Source of all values: a machine-learned model estimating the named method's output, not calculations or measurements. Some random noise has been added.

If you need the neutral complex binding energy for Te on a host lattice site paired with H at a site normally held by Ge at nearest-neighbour distance in Ge (Fd-3m), surrogate HSE06 gives about 2.28 eV.
The surrogate HSE06 value of the interstitial-to-cluster binding energy for O at an interstitial site attached to the vacancy-centred MgV cluster in Ge (Fd-3m) (remark: all defects neutral) is about 2.2 eV.
Modelling Ge with an extra H atom between lattice sites sitting right next to one Ti atom in place of a host Ge atom with surrogate HSE06, one finds that the binding energy (separated minus paired, all defects neutral) is 1.3 eV.
The value we adopt for the surrogate r2SCAN minimum segregation energy (interface minus semiconductor interior, at the most favourable site) of an interstitial Na atom at the interface of Si(001) with an overlayer of ScGa2 (relaxed from COD 1523235) (remark: an idealized interface) is about -0.5 eV.
Property: defect-pair binding energy; system: SiGe, ordered as zinc blende (the real alloy is random) containing one Au atom in an interstitial position and a single In atom replacing Ge as nearest neighbours (remark: all defects neutral); surrogate HSE06 value: 1.23 eV.
Next is a single N atom replacing As paired with Se substituting for As at nearest-neighbour distance in AlAs (F-43m) (remark: all defects neutral), where surrogate HSE06 puts the pairwise binding energy at 0.6 eV.
